Estimates from a network trained on simulations for known or invented materials (not calculations)

We ran ML-r²SCAN+rVV10 on YKSe3 in R-3, #148 and found that its heat of formation is -1.53 eV atom⁻¹. We ran ML-HSE06 on Co_Sc in ScYO3 in P6_3cm, #185 (remark: further charges may be stable) and found that its acceptor level (0/-) above Ev is 1.83 eV. We ran ML-r2SCAN on Mo3Tl9NbSe16 in P23, #195 and found that its conduction-band effective mass is 5.1 m0. We ran ML-r2SCAN on Ba(H2AsO2)2 in C2/c and found that its r2SCAN electronic dielectric constant is 2.94. When Ir5NiOs2Tb2 in Ibam, #72 is calculated with ML-r2SCAN, the K0 is 244 GPa. When RuB2 in Pmmn, #59 is calculated with ML-r2SCAN, the ħω_p is 3.81 eV. We ran ML-r2SCAN on IrPtZn4Co2 in I41md and found that its ħω_p is 4.28 eV. We ran ML-HSE06+SOC on the interface of InAs0.6875P0.3125 with In0.4375Al0.375Ga0.1875As on InP(001) (remark: this method failed a lab check) and found that its conduction-band offset (In0.4375Al0.375Ga0.1875As minus InAs0.6875P0.3125) is 0.41 eV. When AlRh3Mg2 in Cmmm, #65 is calculated with ML-r2SCAN, the ħω_p is 6.24 eV. When V_Zn[0] in Hg2CuInZn4Nb5Se2 in I-42m, #121 (in the zinc-rich limit) is calculated with ML-r²SCAN+rVV10, the formation enthalpy is 1.76 eV. We ran ML-r²SCAN+rVV10 with HSE06 band edges on the FeCo(110) [Pm-3m]/NbBO4(110) [I4_1/amd] interface (remark: this method failed a lab check) and found that its Schottky barrier Φn is 0.67 eV. We ran an ML model of a learned potential on amorphous silicon aluminum tellurium oxide (Al/(Si+Al+Te) = 0.17, Te/(Si+Al+Te) = 0.04) and found that its mass density ρm is 2.32 g/cc.